Estimates, from a fitted model

compound | ML-estimated thermal conductivity [W/mK]
Eu$_{2}$Si$_{2}$O$_{7}$ is 4.99
BaBAsCl$_{10}$ is 0.70
YPSe$_{4}$ is 1.99
CsFe2Cl5 is 0.91
Zn$_{2}$Ge$_{2}$MnMoO$_{10}$ is 2.15
Ca$_{4}$Cu$_{3}$KO$_{28}$Sr$_{3}$V$_{7}$ is 2.17
Mg0.89Co0.11Se is 2.10
RbNbCl$_{6}$ is 0.78